Estimated by a model fitted to DFT

Crystal, Space group, System, Method, Result
zinc-blende GaP, -, nearest-neighbor pair of a P vacancy and substitutional Ba on the Ga sublattice, ML-predicted HSE06, binding energy when E_F lies at the conduction band's bottom 0.99 eV
ZrSiO4, I41/amd, scandium atom occupying a zirconium site beside lithium at a zirconium site, estimated HSE06, pair binding energy at total charge +1 0.64 eV
wurtzite AlN, P63mc, scandium atom occupying an aluminum site beside lanthanum at an aluminum site, ML-HSE06, binding energy evaluated at the conduction band's bottom 0.06 eV
hexagonal La2O3, -, Cd substituting for La paired with substitutional Na on the La sublattice, ML-estimated HSE06, "complex binding energy, Cd_La(-1) + Na_La(0) → Cd_La–Na_La(-1) 0.61 eV"
bixbyite In2O3, -, Be on the In sublattice next to one Si atom in place of a host In atom, estimated HSE06, binding energy evaluated at the host's own trapped hole's level 0.76 eV
monoclinic HfO2, P21/c, I_O-F_i complex, estimated HSE06, binding energy (attraction positive) for I_O(+5) + F_i(+1) → I_O–F_i(+6) 1.74 eV
α-GaN, -, interstitial Cu beside a vacancy on the Ga site, ML-estimated HSE06, neutral complex dissociation energy 5.36 eV
cubic BAs, F-43m, Zn on B's site next to interstitial O, ML-HSE06, E_B (neutral) 0.1 eV
alpha-quartz SiO2, P3221, interstitial Cr beside substitutional Ca on the Si sublattice, ML-predicted HSE06, fixed-charge binding energy for Ca_Si(-1) + Cr_i(+1) → Ca_Si–Cr_i(0) 3.58 eV
zinc-blende GaAs, -, N_As-Na_i pair, ML-estimated HSE06, binding energy at E_F = the conduction band's bottom 0.13 eV
alpha-Al2O3, -, "Cd in place of one Al atom paired with an extra, interstitial Cu atom", surrogate HSE06, binding energy (positive if they attract) (Cd_Al(-1) + Cu_i(-1) → Cd_Al–Cu_i(-2)) 0.24 eV
fluorite CeO2, -, substitutional Ce on the O sublattice next to Mo on the Ce site, ML-predicted HSE06, defect-pair binding energy for Ce_O(0) + Mo_Ce(-2) → Ce_O–Mo_Ce(-2) 2.64 eV